| crystal | space group | system | functional | remark | result |
|---|---|---|---|---|---|
| ReB3 | P-3m1 | (10-10) surface | ML-DFT-r2SCAN | - | work function 5.11 eV |
| (11-1)-oriented monoclinic NiBaAs2O7 surface | P2_1/c, monoclinic | - | ML-r2SCAN+U+rVV10 | - | ionization energy 6.77 eV |
| monoclinic C7H5ClO2Os | P2_1/c, monoclinic | - | ML-DFT-r2SCAN | - | static permittivity 4.25 |
| monoclinic ScGe3Te6 | P2_1/m, monoclinic | Ge/Te site exchange, charge: 0 | ML-DFT-r2SCAN | - | energy to exchange two nearby atoms 0.94 eV |
| (010)-oriented orthorhombic Be3Te2Se surface | Imm2, orthorhombic | - | ML-r2SCAN+rVV10 | - | ionization energy 5.69 eV |
| monoclinic Co8Cr3Y3CaP9 | Pm, monoclinic | - | ML-DFT-r2SCAN | - | estimated band gap 0.00 eV |
| Na–Ni–C glass (49 at.% Na, 18 at.% Ni and 33 at.% C, mass density 2.550 g cm⁻³) | - | - | ML-r2SCAN+rVV10 | a learned potential made the glass | Young's modulus 64 GPa |
| rhombohedral SnZn4O5 | R-3m, rhombohedral | - | ML-DFT-HSE06 | - | estimated band gap 0.96 eV |
| trigonal SiO2(01-11) deposited on monoclinic PbTi3O7(001) | - | - | ML-r2SCAN+rVV10 with HSE06 band edges | - | valence offset (film less substrate) -1.95 eV |
| amorphous Be0.9Mg0.1O1 on Si | - | - | ML-r2SCAN with hybrid band edges | a learned potential made the glass; this method failed a lab check | electron barrier 2.64 eV |
| orthorhombic In2Tl2YCsS6 | Ima2, orthorhombic | - | ML-DFT-r2SCAN | - | hole mass 0.87 m_e |
| (110)-oriented monoclinic Al5Cu4Ni surface | C2/m, monoclinic | - | ML-DFT-r2SCAN | - | work function 4.51 eV |